Surrogate-model predictions

{"formula": "I4/mcm Ta5Si3(110) on Im-3m Mo(110)", "xc": "estimated r²SCAN+rVV10", "work of separation [J/m²]": 5.3}